# Neural-network predictions for materials that may not exist

ML-r2SCAN+rVV10 and r2SCAN run on Cs3Te2S (space group No. 189) finished: maximum e33 over all directions = 0.01 C m⁻²